ML estimates for possibly hypothetical materials (not calculations).

- YZr6Al5C10 (P3m1): ML-r²SCAN bulk modulus B 193 GPa
- Ba₄Ti₃O₁₀ (Cmce): ML-r2SCAN+rVV10 heat of formation -3.4 eV per atom